Estimates, from a fitted model

Columns: ML-estimated Debye temperature θ_D [K]; ML-estimated melting point [K]; ML-estimated heat of formation [eV per atom]; ML-estimated atomic volume [Å³]
Pr2Pt2O7 = 410, 1900, -2.17, 12.84
Ca0.4Sr0.6Pd3P = 230, 1400, -0.85, 17.31
WNb0.84B3.36 = 660, 2700, -0.50, 8.93
Os0.7Ru0.3 = 490, 2900, -0.03, 13.87
Sr2CuTe0.56W0.44O6 = 400, 1800, -2.31, 12.49
Li0.3Ta0.85V0.15S2 = 270, 1600, -1.28, 18.20
La3Pt4Sn13 [Pm-3n] = 220, 1300, -0.67, 24.1
Be13Nb = 1000, 1900, -0.16, 8.73